ML estimates (not simulated directly):

wolframite-type ZnWO4
functional: ML-HSE06
predicted energy band gap: 4.44 eV

Ba3VBS7 [Pnma, no. 62]
functional: ML-r²SCAN+rVV10
predicted energy band gap: 1.45 eV

amorphous ScYO3 on 4H-SiC
functional: ML-r²SCAN with hybrid band edges
remark: a learned potential made the glass; this method failed a lab check
electron barrier from 4H-SiC into ScYO3: 0.31 eV

Na2CN2 (01-15) [R-3m, no. 166]
functional: ML-r²SCAN
valence band maximum below the vacuum level: 4.21 eV